Estimates, from a fitted model

# ML-estimated C12 [GPa]; ML-estimated room-temperature thermal conductivity [W/(m K)]; ML-estimated bulk modulus [GPa]; ML-estimated Debye θ [K]; ML-estimated heat of formation [eV/atom]
indium tantalum sulfide InTaS<sub>4</sub> 23.0 2.01 43 229 -0.90
Ca2Pb5O9 48.3 1.78 80 267 -1.62
Pt0.99Au0.01 251 65 290 238 0.03
silver palladium chloride Ag<sub>2</sub>PdCl<sub>6</sub> 24.5 0.83 27 167 -0.58
ytterbium vanadium mercury oxide Yb<sub>3</sub>V<sub>4</sub>HgO<sub>15</sub> 56 2.61 120 379 -2.84
SiTcRu<sub>2</sub> 193 28.4 290 473 -0.37
Ti<sub>2</sub>Gd<sub>2</sub>Si<sub>2</sub>S<sub>11</sub> 37.8 1.08 56 316 -1.48
chromium mercury sulfide Cr<sub>2</sub>Hg<sub>4</sub>S<sub>7</sub> 29.9 0.79 43 173 -0.48
ZrBr<sub>3.04</sub>Cl<sub>0.06</sub> 8.6 1.29 16 146 -1.63
lead magnesium niobium oxide PbMg<sub>0.29</sub>Nb<sub>0.71</sub>O<sub>3</sub> (Pm-3m) 76 1.41 100 342 -2.29
potassium sodium yttrium bromide K<sub>2</sub>NaYBr<sub>6</sub> (Fm-3m) 10.0 0.74 16 161 -2.09
Al2PtO4 (Fd-3m) 188 9.9 230 568 -2.57
niobium antimonide Nb<sub>3</sub>Sb<sub>7</sub> (Im-3m) 62 8.2 110 313 -0.30
TlF5 12.8 1.33 19 185 -1.26
B<sub>2</sub>SiN<sub>5</sub> 91 30.1 100 740 -0.87
rubidium cesium bromide Rb<sub>0.5</sub>Cs<sub>0.5</sub>Br 7.4 0.93 14 138 -2.07
intermetallic Ti<sub>0.54</sub>Ni<sub>1.46</sub> 140 12.3 190 488 -0.44
intermetallic Tb<sub>0.9</sub>Gd<sub>0.1</sub> 25.2 6.1 40 169 -0.09
Fe<sub>1.6</sub>BRh<sub>0.4</sub> 153 14.2 230 530 -0.26
niobium tantalum boride Nb<sub>0.8673</sub>Ta<sub>0.0177</sub>B<sub>2</sub> 115 88 290 845 -0.73
gallium orthovanadate 93 3.86 110 514 -2.29
Cr2.76SiMo0.24 101 27.3 190 677 -0.29
manganese titanium selenide Mn<sub>0.08</sub>Ti<sub>0.927</sub>Se<sub>2</sub> 28.8 3.08 38 228 -1.18
intermetallic Gd<sub>0.85</sub>Tm<sub>0.15</sub> 25.2 6.8 38 175 -0.09
Nb0.85Mo0.15 140 45.6 180 285 -0.05
cadmium silicide Cd<sub>2</sub>Si 41.6 7.4 63 273 0.02
yttrium palladium oxide Y<sub>2</sub>Pd<sub>2</sub>O<sub>7</sub> (Fd-3m) 134 6.0 200 512 -2.17
CoAlGe 72 25.9 130 451 -0.34
Fe0.23Pd0.77 152 51 180 311 -0.15
Sc3.95Y0.05N3 82 28.7 160 645 -1.87
intermetallic CeNb<sub>5</sub>Pd 105 15.3 140 258 -0.15
intermetallic RuNiY<sub>6</sub> 41.2 1.07 54 213 -0.28